CaSnO$_{3}$/Ba$_{0.5}$Pb$_{0.5}$SnO$_{3}$ interface, coherently strained to (001)-oriented LaAl$_{0.5}$Ga$_{0.5}$O$_{3}$ by an ML model of a dielectric-dependent hybrid + spin-orbit coupling (remark: this method failed a lab check) → barrier height for electrons going from CaSnO$_{3}$ to Ba$_{0.5}$Pb$_{0.5}$SnO$_{3}$ -1.16 eV
Sr$_{0.5}$Pb$_{0.5}$HfO$_{3}$/KNbO$_{3}$ interface, coherently strained to (001)-oriented LaGaO$_{3}$ by an ML model of a dielectric-dependent hybrid + spin-orbit coupling (remark: this method failed a lab check) → barrier height for electrons going from Sr$_{0.5}$Pb$_{0.5}$HfO$_{3}$ to KNbO$_{3}$ -1.99 eV
LaGa0.25Sc0.75O3/SrHfO3 on Ba0.5Sr0.5Zr0.25Hf0.75O3(001) by an ML model of a dielectric-dependent hybrid + spin-orbit coupling (remark: this method failed a lab check) → barrier height for electrons going from LaGa$_{0.25}$Sc$_{0.75}$O$_{3}$ to SrHfO$_{3}$ -0.31 eV
SrZr$_{0.25}$Ti$_{0.75}$O$_{3}$/PbHfO$_{3}$ interface, coherently strained to (001)-oriented SrTiO$_{3}$ by an ML model of a dielectric-dependent hybrid + spin-orbit coupling (remark: this method failed a lab check) → barrier height for electrons going from SrZr$_{0.25}$Ti$_{0.75}$O$_{3}$ to PbHfO$_{3}$ 0.25 eV
Ba$_{0.5}$Sr$_{0.5}$Sn$_{0.25}$Ge$_{0.75}$O$_{3}$/KNbO$_{3}$ interface, coherently strained to (001)-oriented GdScO$_{3}$ by an ML model of a dielectric-dependent hybrid + spin-orbit coupling (remark: this method failed a lab check) → barrier height for electrons going from Ba$_{0.5}$Sr$_{0.5}$Sn$_{0.25}$Ge$_{0.75}$O$_{3}$ to KNbO$_{3}$ 0.69 eV
PbHf$_{0.25}$Sn$_{0.75}$O$_{3}$/LaGa$_{0.5}$In$_{0.5}$O$_{3}$ interface, coherently strained to (001)-oriented SrZr$_{0.5}$Sn$_{0.5}$O$_{3}$ by an ML model of a dielectric-dependent hybrid + spin-orbit coupling (remark: this method failed a lab check) → barrier height for electrons going from PbHf$_{0.25}$Sn$_{0.75}$O$_{3}$ to LaGa$_{0.5}$In$_{0.5}$O$_{3}$ 0.99 eV
BaHf$_{0.75}$Ti$_{0.25}$O$_{3}$/BiScO$_{3}$ interface, coherently strained to (001)-oriented SrTiO$_{3}$ by an ML model of a dielectric-dependent hybrid + spin-orbit coupling (remark: this method failed a lab check) → barrier height for electrons going from BaHf$_{0.75}$Ti$_{0.25}$O$_{3}$ to BiScO$_{3}$ 0.16 eV
SrSnO3/Ba0.5Pb0.5TiO3 on AgNbO3(001) by an ML model of a dielectric-dependent hybrid + spin-orbit coupling (remark: this method failed a lab check) → barrier height for electrons going from SrSnO$_{3}$ to Ba$_{0.5}$Pb$_{0.5}$TiO$_{3}$ -0.44 eV